Machine-learning estimates, not calculations

Within ML-estimated r2SCAN+rVV10, Pm-3m CuAu3(110) on Pm-3m NbIr3(111) is found to have a work of separation of 3.3 J/m². the NdMg2(111) (Fd-3m)/Ag(111) (Fm-3m) interface was studied in ML-estimated r2SCAN+rVV10, where its work of separation equals 1.9 J/m². the RuO2(110) (P4_2/mnm)/MnIr(101) (P4/mmm) interface was studied in ML-estimated r2SCAN+rVV10, where its work of separation equals 3 J/m². Within ML-estimated r2SCAN+rVV10, Co(0001) on Al-ended Ti3AlC2(0001) (312 MAX structure) (remark: this method has passed no lab check, and failed one on pairs that react) is found to have a work of separation of 3.8 J/m². Within ML-estimated r2SCAN+rVV10, Im-3m K(100) on P42/n Nb3Si(100) is found to have a work of separation of 0.9 J/m². the VP(10-10) (P6_3/mmc)/HfMo2(111) (Fd-3m) interface was studied in ML-estimated r2SCAN+rVV10, where its work of separation equals 4.2 J/m². Pmmn Cu3Sn(001) on Pnma BaCu2Se2(100) was studied in ML-estimated r2SCAN+rVV10 (remark: this method failed a lab check: work of separation), where its work of separation equals 1.5 J/m². Pm-3m HoRh(100) on R-3m B6O(01-12) was studied in ML-estimated r2SCAN+rVV10 (remark: this method failed a lab check: work of separation), where its work of separation equals 3.7 J/m². the W(111) (Im-3m)/K2PtCl4(100) (P4/mmm) interface was studied in ML-estimated r2SCAN+rVV10 (remark: this method failed a lab check: work of separation), where its work of separation equals 0.8 J/m². Within ML-estimated r2SCAN+rVV10, the PrMg2(111) (Fd-3m)/LuMg(111) (Pm-3m) interface is found to have a work of separation of 1.9 J/m². the PtSb(10-10) (P6_3/mmc)/ScAlN2(110) (Pmc2_1) [wurtzite (10-10)] interface was studied in ML-estimated r2SCAN+rVV10 (remark: this method failed a lab check: work of separation), where its work of separation equals 1.2 J/m². the Al(110) (Fm-3m)/MgBr2(0001) (P-3m1) interface was studied in ML-estimated r2SCAN+rVV10 (remark: this method failed a lab check: work of separation), where its work of separation equals 0.2 J/m². the Ru(0001) (P6_3/mmc)/Sr(10-11) (P6_3/mmc) interface was studied in ML-estimated r2SCAN+rVV10, where its work of separation equals 2.3 J/m². the NbRh3(111) (Pm-3m)/InSe(0001) (P6_3/mmc) interface was studied in ML-estimated r2SCAN+rVV10 (remark: this method failed a lab check: work of separation), where its work of separation equals 1.3 J/m². Within ML-estimated r2SCAN+rVV10, I41/amd YSi2(103) on P-4m2 HgCdTe2(100) [zincblende (110)] (remark: this method failed a lab check: work of separation) is found to have a work of separation of 0.6 J/m². Within ML-estimated r2SCAN+rVV10, P6422 TaSi2(0001) on P-3m1 SrMg2Sb2(0001) (remark: this method failed a lab check: work of separation) is found to have a work of separation of 1.8 J/m².